Properties predicted by machine learning for real and hypothetical materials (not calculations):

Compound  Symmetry  System  Theory  Remark  Result
Ra$_2$ZrS$_4$  I4/mmm, no. 139  point defect $\mathrm{Ra_{Zr}}$, in the growth that favours it most  ML-r2SCAN with HSE06 band edges  further charges may be stable  formation energy with Fermi level in mid gap 3.0 eV
Al$_2$GeO$_5$  Pnma, no. 62  point defect $\mathrm{Mo_{Al}}$  an ML model of the study of a defect (r2SCAN, against HSE06's band edges, with one trapped carrier's self-interaction removed)  further charges may be stable  defect's formation energy in mid-gap, under the growth that favours it 0.9 eV
Al$_{17}$O$_{21}$N$_3$  P1, no. 1  point defect $\mathrm{Co_{Al}}$, in the growth that favours it most  ML-r2SCAN with HSE06 band edges  further charges may be stable  formation energy with Fermi level in mid gap 2.0 eV
CaSiO$_3$  P$\bar{1}$, no. 2  point defect $\mathrm{Zn_{i}}$, in the growth that favours it most  ML-r2SCAN with HSE06 band edges  further charges may be stable  formation energy with Fermi level in mid gap 2.0 eV
ZnGa2Se2S2  P1  Br on Se's site, in the growth that favours it most  ML-r2SCAN+rVV10 with HSE06 band edges  further charges may be stable  formation energy with Fermi level in mid gap 0.7 eV
ZnAlPS  Pmn2$_1$, no. 31  point defect $\mathrm{Co_{Zn}}$  an ML model of the study of a defect (r2SCAN, against HSE06's band edges, with one trapped carrier's self-interaction removed)  further charges may be stable  defect's formation energy in mid-gap, under the growth that favours it 0.7 eV
NaLi$_3$SnO$_4$  I4$_1$/a, no. 88  point defect $\mathrm{V_{O}}$, in the growth that favours it most  ML-r2SCAN with HSE06 band edges  further charges may be stable  formation energy with Fermi level in mid gap 0.7 eV
YB$_3$O$_6$  Ibam, no. 72  point defect $\mathrm{Zr_{Y}}$, in the growth that favours it most  ML-r2SCAN with HSE06 band edges  further charges may be stable  formation energy with Fermi level in mid gap 0.8 eV
RbGdZnSe$_3$  Cmcm, no. 63  point defect $\mathrm{Se_{i}}$, in the growth that favours it most  ML-r2SCAN+rVV10 with HSE06 band edges  further charges may be stable  formation energy with Fermi level in mid gap 1.3 eV
ordered Mg$_{0.75}$Hg$_{0.25}$S  P$\bar{4}$3m, no. 215  point defect $\mathrm{F_{S}}$  an ML model of the study of a defect (r2SCAN, against HSE06's band edges)  further charges may be stable  defect's formation energy in mid-gap, under the growth that favours it 1.2 eV
GaVO$_4$  Cmcm, no. 63  point defect $\mathrm{Cl_{O}}$, in the growth that favours it most  ML-r2SCAN with HSE06 band edges  further charges may be stable  formation energy with Fermi level in mid gap 1.5 eV
Ga$_2$O$_3$  R$\bar{3}$c, no. 167  point defect $\mathrm{Br_{O}}$, in the growth that favours it most  ML-r2SCAN with HSE06 band edges  further charges may be stable  formation energy with Fermi level in mid gap 2.6 eV
HfNBr  Pmmn, no. 59  point defect $\mathrm{C_{N}}$  an ML model of the study of a defect (r2SCAN+rVV10, against HSE06's band edges)  further charges may be stable  defect's formation energy in mid-gap, under the growth that favours it 1.5 eV
CuScTe$_2$  P$\bar{4}$2$_1$m, no. 113  point defect $\mathrm{N_{Te}}$, in the growth that favours it most  ML-r2SCAN+rVV10 with HSE06 band edges  further charges may be stable  formation energy with Fermi level in mid gap 1.4 eV
ordered GaAs$_{0.25}$P$_{0.75}$  P$\bar{4}$3m, no. 215  point defect $\mathrm{Mg_{Ga}}$, in the growth that favours it most  ML-r2SCAN with HSE06 band edges  further charges may be stable  formation energy with Fermi level in mid gap 0.4 eV
Pb$_3$ZrTi$_2$O$_9$  Pmm2, no. 25  point defect $\mathrm{H_{i}}$, in the growth that favours it most  ML-r2SCAN with HSE06 band edges  further charges may be stable  formation energy with Fermi level in mid gap 0.6 eV
ZnSiNP  Cc, no. 9  point defect $\mathrm{Tb_{Zn}}$, in the growth that favours it most  ML-r2SCAN with HSE06 band edges  further charges may be stable  formation energy with Fermi level in mid gap 2.6 eV
ScSiO$_3$  P$\bar{3}$1m, no. 162  point defect $\mathrm{Al_{Si}}$, in the growth that favours it most  ML-r2SCAN with HSE06 band edges  further charges may be stable  formation energy with Fermi level in mid gap 0.4 eV
BeZn$_7$Se$_8$  F$\bar{4}$3m, no. 216  point defect $\mathrm{Li_{Be}}$, in the growth that favours it most  ML-r2SCAN with HSE06 band edges  further charges may be stable  formation energy with Fermi level in mid gap -0.2 eV
InSiTe$_3$  P$\bar{3}$1m, no. 162  point defect $\mathrm{F_{i}}$  an ML model of the study of a defect (r2SCAN+rVV10, against HSE06's band edges)  further charges may be stable  defect's formation energy in mid-gap, under the growth that favours it 1.2 eV
K$_3$Tb(PO$_4$)$_2$  P$\bar{3}$m1, no. 164  point defect $\mathrm{H_{i}}$  an ML model of the study of a defect (r2SCAN, against HSE06's band edges)  further charges may be stable  defect's formation energy in mid-gap, under the growth that favours it 1.5 eV
RbKPdTeO$_5$  C2/m, no. 12  point defect $\mathrm{Te_{K}}$, in the growth that favours it most  ML-r2SCAN with HSE06 band edges  further charges may be stable  formation energy with Fermi level in mid gap 3.3 eV
In$_5$Ga$_2$Cu$_3$TeSe$_{11}$  C2, no. 5  point defect $\mathrm{Se_{Te}}$, in the growth that favours it most  ML-r2SCAN with HSE06 band edges  further charges may be stable  formation energy with Fermi level in mid gap -0.1 eV
Li$_4$WO$_5$  P$\bar{1}$, no. 2  point defect $\mathrm{H_{i}}$, in the growth that favours it most  ML-r2SCAN with HSE06 band edges  further charges may be stable  formation energy with Fermi level in mid gap 0.2 eV
ordered Mg$_{0.25}$Cd$_{0.75}$Te  Amm2, no. 38  point defect $\mathrm{In_{Cd}}$, in the growth that favours it most  ML-r2SCAN+rVV10 with HSE06 band edges  further charges may be stable  formation energy with Fermi level in mid gap 0.0 eV
Cu$_2$HgIn$_2$S$_5$  Cm, no. 8  point defect $\mathrm{La_{Hg}}$, in the growth that favours it most  ML-r2SCAN with HSE06 band edges  further charges may be stable  formation energy with Fermi level in mid gap 1.4 eV
ordered Mg$_{0.5}$Hg$_{0.5}$Se$_{0.5}$S$_{0.5}$  R3m, no. 160  point defect $\mathrm{P_{S}}$  an ML model of the study of a defect (r2SCAN+rVV10, against HSE06's band edges)  further charges may be stable  defect's formation energy in mid-gap, under the growth that favours it 1.2 eV
Sr$_6$ScAl(BO$_3$)$_6$  R$\bar{3}$, no. 148  point defect $\mathrm{Fe_{Sc}}$, in the growth that favours it most  ML-r2SCAN with HSE06 band edges  further charges may be stable  formation energy with Fermi level in mid gap -0.1 eV
BiCoC$_3$O$_3$  I4$_1$/amd, no. 141  point defect $\mathrm{Fe_{Co}}$  an ML model of the study of a defect (r2SCAN+rVV10, against HSE06's band edges)  further charges may be stable  defect's formation energy in mid-gap, under the growth that favours it 1.3 eV
ordered Mg$_{0.5}$Zn$_{0.5}$GeAs$_2$  I$\bar{4}$, no. 82  point defect $\mathrm{Te_{i}}$  an ML model of the study of a defect (r2SCAN+rVV10, against HSE06's band edges)  further charges may be stable  defect's formation energy in mid-gap, under the growth that favours it 3.2 eV
PaO(BO$_3$)  Pmma, no. 51  point defect $\mathrm{H_{i}}$  an ML model of the study of a defect (r2SCAN, against HSE06's band edges)  further charges may be stable  defect's formation energy in mid-gap, under the growth that favours it 0.3 eV
ordered Mg$_{0.75}$Zn$_{0.25}$Te  P$\bar{4}$3m, no. 215  point defect $\mathrm{Al_{Mg}}$, in the growth that favours it most  ML-r2SCAN+rVV10 with HSE06 band edges  further charges may be stable  formation energy with Fermi level in mid gap 0.0 eV